Surrogate-model predictions

compound; theory; remark; ideal work of separation [J m⁻²]
Bi(0001) grown on ZrGe2(010); estimated r2SCAN+rVV10; -; 1
IrO2(100) grown on LaSb(100); estimated r2SCAN+rVV10; -; 2.5
Be(0001) grown on SrGa2Te4(010); estimated r2SCAN+rVV10; this method failed a lab check: work of separation; 0.5
Nb2B3(010) grown on SrTe(100); estimated r2SCAN+rVV10; this method failed a lab check: work of separation; 1.2
Sb(0001) grown on K2PdCl6(111); estimated r2SCAN+rVV10; this method failed a lab check: work of separation; 0.3
Pt(111) grown on ScCl3(0001); estimated r2SCAN+rVV10; this method failed a lab check: work of separation; 0.4
Pt2Si(100) grown on orthorhombic SrZrO3(001); estimated r2SCAN+rVV10; this method failed a lab check: work of separation; 1.4
Na(111) grown on RbDyO2(0001); estimated r2SCAN+rVV10; this method failed a lab check: work of separation; 0.5
Mo2C(101) grown on Cu2CdGeTe4(103); estimated r2SCAN+rVV10; this method failed a lab check: work of separation; 2.5
RuSb2(110) grown on YBO3(100); estimated r2SCAN+rVV10; -; 0.8
Rh(111) on Na2O(111) (antifluorite structure); estimated r2SCAN+rVV10; this method failed a lab check: a work of adhesion's change between two substrates; 0.6
ScAl3N4(010) [wurtzite (11-20)] grown on CdP2(100); estimated r2SCAN+rVV10; -; 1.1